Machine-learning estimates, not calculations

* sapphire (alumina), Al antisite on the O site next to substitutional F on the O site: surrogate HSE06 binding energy of the complex for Fermi energy at mid-gap (isolated defects minus complex) 0.22 eV